Values estimated by a neural network for possibly hypothetical materials (not simulated directly):

When a-Nb2O5-HfO2-La2O3 (34.8 mol% Nb2O5 and 13.3 mol% La2O3, balance HfO2) is calculated with ML-r²SCAN with HSE06's shift (remark: a learned potential made the glass; this method failed a lab check), the estimated Tauc bandgap Eg is 4.42 eV.

When a-Ta2O5-TiO2-La2O3 (40 mol% TiO2 and 17.6 mol% La2O3, balance Ta2O5) is calculated with ML-r²SCAN with HSE06's shift (remark: a learned potential made the glass; this method failed a lab check), the estimated Tauc bandgap Eg is 4.46 eV.